# Output of a DFT surrogate for materials that may not exist

- LuPt3Cu2 (30-31) surface in P6/mmm, No. 191: ML-GGA-PBEsol E_vac − E_F 4.63 eV
- Zr2Si3 (1 1 1) surface in Pmmn, No. 59: ML-r²SCAN E_vac − E_F 4.13 eV
- YRbSn2 (1 0 2) surface in P4/nmm, No. 129: ML-r²SCAN E_vac − E_F 3.02 eV
- Gd2Ga2B (0 0 1) surface in Immm, No. 71: ML-r²SCAN E_vac − E_F 2.57 eV